| crystal | symmetry | case | method | remark | result |
|---|---|---|---|---|---|
| Ra₂MnN₃ | P1̄ | - | ML-r²SCAN and HSE06 | - | high-frequency dielectric constant 6.8 |
| Cr₃Fe₂N | P4₁32 | - | ML-r²SCAN | - | estimated bandgap 0.0 eV |
| amorphous Ta40Al28Bi18Ir14 oxide | - | - | ML-r²SCAN with HSE06's shift | a learned potential made the glass; this method failed a lab check | estimated Tauc gap 4.2 eV |
| Ba3Hf4Mg3Se7S7 | I4/mmm | - | ML-r²SCAN and r²SCAN+rVV10 | - | static dielectric constant 33 |
| CaAuAlO4 | P21/c | - | ML-r²SCAN and HSE06 | - | high-frequency dielectric constant 4.0 |
| NaKGeTeS₂ | C2/m | - | ML-r²SCAN+rVV10 | - | E_f -0.9 eV/atom |
| hexagonal LaZn₅(0001)/tetragonal MgH₂(100) junction | - | - | ML-r²SCAN+rVV10 | this method failed a lab check | interface separation energy 1.1 J m⁻² |
| YNpSiBrF₇ | Cc | - | ML-r²SCAN | without LO-TO splitting | top zone-centre optical mode 738 cm-1 |
| Mg2ZnSeS2 | Cmc21 | Ni on Mg's site | ML-r²SCAN with HSE06 band edges | further charges may be stable | donor level (+/0) above E_v 0.6 eV |
| melt-quenched amorphous Te-As-Se-Ga (23 at.% As, 8 at.% Se and 5 at.% Ga, balance Te) | - | - | ML-r²SCAN+D3 | a learned potential made the glass | estimated E_g excluding tail states 1.0 eV |
| crystalline NbWC₂ deposited on a-HfO₂ | - | - | ML-r²SCAN | a learned potential made the glass; this method failed a lab check | effective work function of the metal on the dielectric 4.2 eV |
| BiSc₀.₇₅Al₀.₂₅O₃/CaSnO₃ heterostructure, coherently strained to (001)-oriented KNbO₃ | - | - | an ML model of a dielectric-dependent hybrid + spin-orbit coupling | this method failed a lab check | electron barrier from the first layer into the second layer -0.1 eV |
| Sc₂TiAlO | P4/mmm | - | ML-r²SCAN | - | estimated bandgap 0.0 eV |
| Ti₂RhIrAs₂ | Pm | Sn_As center | ML-HSE06 | further charges may be stable | donor level (+/0) above E_v 0.0 eV |
| melt-quenched amorphous S-Ge-Ga (23 at.% Ge and 6 at.% Ga, balance S) | - | - | ML-r²SCAN+D3 | a learned potential made the glass | formation energy -0.3 eV/atom |
| CePdGa(110) surface | Pnma | - | ML-r²SCAN | - | surface formation energy 1.2 J m⁻² |
| Ra₃AuI₅(303̄1) surface | P6̄m2 | - | ML-r²SCAN+rVV10 | - | surface formation energy 0.3 J m⁻² |
| Hf6Mn23 | Fm-3m | - | ML-r²SCAN | - | free-carrier plasma frequency 1.4 eV |
| Mg2Hg3SeS4 | I-4m2 | - | ML-r²SCAN | - | m_h 0.9 m_0 |
| La3RhB | R32 | - | ML-r²SCAN | - | resistivity ρ at 300 K 179 uOhm cm |
| dibarium germanate (Ba₂GeO₄) | Ibam | Geᵢ center, defect formation energy minimized over growth conditions | ML-r²SCAN with HSE06 band edges | further charges may be stable | formation energy for E_F in the middle of the band gap 3.3 eV |
| 1L Bi₂Se₃ on a Bi(0001) electrode | - | - | ML-r²SCAN+rVV10 with HSE06 band edges | this method failed a lab check | n-type barrier height -0.8 eV |
| NaTiGeH₃Br₄O₄ | Imm2 | - | ML-HSE06 | - | estimated bandgap 2.9 eV |
| tetragonal NbP(001)/Ruddlesden-Popper Ba₂ZrS₄(001) junction | - | - | ML-r²SCAN+rVV10 | this method failed a lab check | interface separation energy 1.7 J m⁻² |